# Learned estimates of DFT results for known or invented materials

## BeZnSn$_{2}$As$_{4}$ (No. 121), B dopant on a Zn site, at the defect's most favorable μ limit
ML-r²SCAN with HSE06 band edges results
remark: further charges may be stable
formation energy with Fermi level at valence band top (charge 0): 1.7 eV

## ordered ZnGeAs$_{1.5}$P$_{0.5}$ (No. 5), Li dopant on a Zn site, at the defect's most favorable μ limit
ML-r²SCAN with HSE06 band edges results
remark: further charges may be stable
formation energy with Fermi level at valence band top (charge 0): 0.9 eV

## MgSc2Se4 (Fd-3m), Dy on Sc's site, in the growth that favours it most
ML-r²SCAN with HSE06 band edges results
remark: further charges may be stable
formation energy with Fermi level at valence band top (charge 0): 0.1 eV

## CuInSiS$_{4}$ (No. 82), Ti dopant on a Si site, at the defect's most favorable μ limit
ML-r²SCAN with HSE06 band edges results
remark: further charges may be stable
formation energy with Fermi level at valence band top (charge 0): 0.6 eV

## CaTe$_{2}$O$_{5}$ (No. 14), Cl dopant on an O site, at the defect's most favorable μ limit
ML-r²SCAN with HSE06 band edges results
remark: further charges may be stable
formation energy with Fermi level at valence band top (charge 0): 1.6 eV

## Ag$_{3}$Li$_{3}$P$_{2}$S$_{8}$ (No. 1), vacant Li site, at the defect's most favorable μ limit
ML-r²SCAN with HSE06 band edges results
remark: further charges may be stable
formation energy with Fermi level at valence band top (charge 0): 1.0 eV

## Si (Cmcm), Al on Si's site, in the growth that favours it most
ML-r²SCAN with HSE06 band edges results
remark: further charges may be stable
formation energy with Fermi level at valence band top (charge 0): 1.1 eV

## AgCuZnSnTe$_{4}$ (No. 82), Y dopant on a Sn site, at the defect's most favorable μ limit
ML-r²SCAN+rVV10 with HSE06 band edges results
remark: further charges may be stable
formation energy with Fermi level at valence band top (charge 0): 1.7 eV

## Mo2O3(PO4)2 (Pnma), Nb on Mo's site, in the growth that favours it most
ML-r²SCAN with HSE06 band edges results
remark: further charges may be stable
formation energy with Fermi level at valence band top (charge 0): 3.0 eV

## ordered MgGeSb$_{0.5}$P$_{1.5}$ (No. 5), Zn dopant on a Mg site, at the defect's most favorable μ limit
ML-r²SCAN with HSE06 band edges results
remark: further charges may be stable
formation energy with Fermi level at valence band top (charge 0): 0.1 eV

## AgMgAl2Te4 (Pc), interstitial Te, in the growth that favours it most
ML-r²SCAN+rVV10 with HSE06 band edges results
remark: further charges may be stable
formation energy with Fermi level at valence band top (charge 0): 1.4 eV

## SrCu2GeS4 (P3221), Cr on Cu's site, in the growth that favours it most
ML-r²SCAN with HSE06 band edges results
remark: further charges may be stable
formation energy with Fermi level at valence band top (charge 0): 1.6 eV

## Cu$_{2}$HgSiS$_{4}$ (No. 31), vacant Cu site, at the defect's most favorable μ limit
ML-r²SCAN with HSE06 band edges results
remark: further charges may be stable
formation energy with Fermi level at valence band top (charge 0): 0.9 eV

## Ba$_{2}$LaNa$_{5}$S$_{6}$ (No. 62), Na antisite on the Ba site, at the defect's most favorable μ limit
ML-r²SCAN with HSE06 band edges results
remark: further charges may be stable
formation energy with Fermi level at valence band top (charge 0): 1.1 eV

## AgCuIn$_{2}$S$_{4}$ (No. 82), Cu antisite on the In site, at the defect's most favorable μ limit
ML-r²SCAN with HSE06 band edges results
remark: further charges may be stable
formation energy with Fermi level at valence band top (charge 0): 0.7 eV

## ordered AgAlSe$_{0.5}$S$_{1.5}$ (No. 5), interstitial H, at the defect's most favorable μ limit
ML-r²SCAN with HSE06 band edges results
remark: further charges may be stable
formation energy with Fermi level at valence band top (charge 0): 2.4 eV

## GaSe (P63/mmc), Br on Se's site, in the growth that favours it most
ML-r²SCAN+rVV10 with HSE06 band edges results
remark: further charges may be stable
formation energy with Fermi level at valence band top (charge 0): 1.5 eV

## SrMg3TiN4 (I41/a), O on N's site, in the growth that favours it most
ML-r²SCAN with HSE06 band edges results
remark: further charges may be stable
formation energy with Fermi level at valence band top (charge 0): 1.3 eV

## Al$_{2}$Te$_{2}$S (No. 62), Mg dopant on an Al site, at the defect's most favorable μ limit
ML-r²SCAN+rVV10 with HSE06 band edges results
remark: further charges may be stable
formation energy with Fermi level at valence band top (charge 0): 1.5 eV

## Li$_{4}$Ba$_{3}$As$_{4}$ (No. 71), As antisite on the Ba site, at the defect's most favorable μ limit
ML-r²SCAN with HSE06 band edges results
remark: further charges may be stable
formation energy with Fermi level at valence band top (charge 0): 2.0 eV

## calcium orthotellurate (No. 14), Cl dopant on an O site, at the defect's most favorable μ limit
ML-r²SCAN with HSE06 band edges results
remark: further charges may be stable
formation energy with Fermi level at valence band top (charge 0): 3.5 eV

## Ga$_{2}$GeSe (No. 122), Se self-interstitial, at the defect's most favorable μ limit
ML-r²SCAN with HSE06 band edges results
remark: further charges may be stable
formation energy with Fermi level at valence band top (charge 0): 3.0 eV

## tungsten disulfide (No. 194), N dopant on a S site, at the defect's most favorable μ limit
ML-r²SCAN+rVV10 with HSE06 band edges results
remark: further charges may be stable
formation energy with Fermi level at valence band top (charge 0): 1.5 eV

## AgZnGaTe$_{3}$ (No. 8), Eu dopant on a Zn site, at the defect's most favorable μ limit
ML-r²SCAN+rVV10 with HSE06 band edges results
remark: further charges may be stable
formation energy with Fermi level at valence band top (charge 0): 1.6 eV